# ML estimates for possibly hypothetical materials

P6/mmm ScB2(11-20) on F-43m BAs(110)
functional: ML-r2SCAN+rVV10 with HSE06 band edges
remark: this method failed a lab check
Schottky barrier Φ_n: 1.23 eV

Na2AlCd2InP4 in P2/m
functional: ML-r2SCAN meta-GGA
high-frequency dielectric constant ε_∞ (r2SCAN): 8.5

CaY3S4 in I4/mmm, (110) surface
functional: ML-r2SCAN+D4
vacuum work function: 2.03 eV

Ba6Sc3Al2GaSe10S5 in Cmc21, aluminum interstitial (Al_i)
functional: ML-HSE06 hybrid DFT
remark: further charges may be stable
(+/0) charge transition level above the VBM: 2.34 eV

SrCo2(PO4)2·2H2O in C2/m
functional: ML-r2SCAN+U
estimated band gap: 3.62 eV

KCdSb in P4/nmm, (001) surface
functional: ML-r2SCAN+rVV10
vacuum work function: 2.05 eV

a-Mg2Sc2O5 gate dielectric on Si
functional: ML-r2SCAN with hybrid band edges
remark: a learned potential made the glass; this method failed a lab check
conduction band discontinuity (insulator relative to the semiconductor): 1.68 eV

Y2RuSi2 in P4/mbm
functional: ML-r2SCAN meta-GGA
plasma energy ħω_p: 2.76 eV

rhombohedral Sr2NI(11-20)/cubic Li2Se(111)
functional: ML-r2SCAN+rVV10
remark: this method failed a lab check
interfacial work of separation: 0.62 J/m²

P4/mmm Sr2Nb5O9(001) on Cmc21 Bi2GeO5(100)
functional: ML-r2SCAN+rVV10 with HSE06 band edges
remark: this method failed a lab check
Schottky barrier Φ_n: 0.46 eV

a-Ni0.08Ge0.19Si0.18Te0.55
functional: ML-r2SCAN meta-GGA
remark: a learned potential made the glass
low-frequency dielectric constant: 16.9

tetragonal Bi2OS2(001) covered by cubic TiN(100)
functional: ML-r2SCAN+rVV10 with HSE06 band edges
remark: this method failed a lab check
Schottky barrier Φ_n: -0.69 eV